compound & symmetry & case & method & remark & result \\
\hline
Ti$_{11}$Sn$_3$W$_5$N$_{14}$ & No. 119 & - & ML-r2SCAN & - & electrical resistivity at 300 K 35.3 uOhm cm \\
single-layer α-In$_2$Se$_3$ (tetrahedral In down) in contact with Pb (100) & - & - & ML-r²SCAN+rVV10 & - & work of separation without relaxation 0.28 J/m² \\
Rb$_2$GeHf$_3$O$_9$ & No. 176 & at T = 300 K & ML-r2SCAN & - & isotopically pure lattice thermal conductivity 3.6 W/m-K \\
Cu$_2$ZnSiSe$_2$S$_2$(010) & No. 31 & - & ML-r²SCAN+rVV10 & - & E$_{surf}$ 0.39 J/m² \\
Mn$_2$GaTaO$_6$ & No. 146 & - & ML-r²SCAN+U & - & ε(0) 25.2 \\
single-layer GaTe in contact with Cd (10-10) & - & - & ML-r²SCAN+rVV10 & - & work of separation without relaxation 0.32 J/m² \\
β-In$_{0.5}$Al$_{0.5}$GaO$_3$/β-Ga$_2$O$_3$ heterojunction grown on β-Al$_{0.25}$In$_{0.25}$Ga$_{1.5}$O$_3$(010) & - & - & an ML model of a dielectric-dependent hybrid with spin–orbit coupling & this method failed a lab check & conduction band offset ΔE$_c$ (positive if lower in β-Al$_{0.5}$In$_{0.5}$GaO$_3$) 0.06 eV \\
SrZr$_4$N$_6$ & No. 63 & neutral vacancy on the N sublattice (VN), N-rich conditions & ML-r2SCAN & - & E$_{form}$ 2.42 eV \\
rhombohedral Bi (0001) on top of hexagonal TlInS$_2$ (0001) & - & - & ML-r²SCAN+rVV10 with HSE06 band edges & this method failed a lab check & n-type Schottky barrier height 0.25 eV \\
NbOI$_3$ & No. 19 & - & ML-r2SCAN & - & bulk modulus B$_0$ 11.6 GPa \\
single-layer GaTe in contact with ZrSiTe & - & - & ML-r²SCAN+rVV10 with HSE06 band edges & this method failed a lab check & n-type Schottky barrier height 1.35 eV \\
monolayer WSe2 on Ti(10-11) & - & - & ML-r²SCAN+rVV10 & - & work of separation without relaxation 1.86 J/m² \\